Rough figures, taken from calculations and perturbed at random

With approximate HSE06 hybrid DFT, we obtain for the S_{O}–Si_{Hf} pair in monoclinic hafnium oxide (remark: S_O–Si_Hf(+4) has rearranged away from the named sites; a level of S_O–Si_Hf may be missing) a transition level ε(4+/0) measured from the VBM of 2.1 eV.